amorphous SiO2/HfO2 with an oxide layer of 75% P and 25% Lu was studied in ML-r2SCAN (remark: a learned potential made the glass; this method failed a lab check; the HfO2 is largely crystalline), where its ΔVt equals -0.378 V. the BaSn0.75Ti0.25O3/PbTiO3 interface, (001) orientation, at the in-plane lattice constant of PrScO3 was studied in an ML model of a dielectric-dependent hybrid+SOC (remark: this method failed a lab check), where its CBO (PbTiO3 − BaSn0.75Ti0.25O3) equals -0.83 eV. Within ML-r2SCAN+rVV10 with HSE06 band edges, M'-GdTaO4 (010)/rhombohedral RbPrSe2 (10-14), fit 3 (remark: 4f levels left out) is found to have a VBO (GdTaO4 − RbPrSe2) of -3.15 eV. Within ML-r2SCAN+rVV10, P63/mmc Zr(10-11) on I-43d Bi4Ge3O12(110) (remark: this method failed a lab check) is found to have a separation work of 4.64 J m-2. Within ML-r2SCAN+rVV10, non-crystalline C0.08Se0.92 (remark: a learned potential made the glass) is found to have a ΔE_form of 0.06 eV/atom. Na4Mg3SiS3O4 (P-421c, no. 114) was studied in ML-G0W0 with spin-orbit coupling, where its predicted electronic band gap equals 5.42 eV. An aluminum substitutional on germanium in In2GeSe (I-42d, no. 122) was studied in ML-HSE06 (remark: further charges may be stable), where its acceptor ionization energy (0/-) equals 0.06 eV. Within ML-r2SCAN+rVV10, RbBaSb (P4/nmm, no. 129) (calculated at 300 K) is found to have a κ_lat without phonon-isotope scattering of 0.79 W/(m·K). An oxygen self-interstitial in PaVO5 (P21/c, no. 14) was studied in ML-HSE06 (remark: further charges may be stable), where its E(+/0) - E_VBM equals 1.43 eV. Within an ML model of a learned potential, amorphous Ga56Al23Y21 oxynitride with 30% N is found to have a mass density of 4.33 g cm⁻³. Within ML-HSE06+SOC, the MgSSe (Se content 43.75%)/ZnSe interface, (001) orientation, at the in-plane lattice constant of GaAs (remark: this method failed a lab check) is found to have a VBO (MgS0.5625Se0.4375 − ZnSe) of -1.10 eV. La16Be3ZnSb20 (P-31m, no. 162) was studied in ML-r2SCAN+rVV10, where its Drude plasma frequency equals 1.75 eV. Within ML-r2SCAN, the LaPd2B2C(103) surface (I4/mmm, no. 139) is found to have an electron work function of 3.56 eV. CaPt2GaAl (I-4m2, no. 119) was studied in ML-r2SCAN, where its formation energy equals -1.01 eV/atom. NaY(SeO4)2 (I-4) was studied in ML-r2SCAN, where its total (electronic + ionic) dielectric constant equals 11.1. the orthorhombic Nb3B4 (001)/scheelite-type CaZnF4 (001) contact was studied in ML-r2SCAN+rVV10 with HSE06 band edges (remark: this method failed a lab check), where its n-type Schottky barrier height equals 1.38 eV.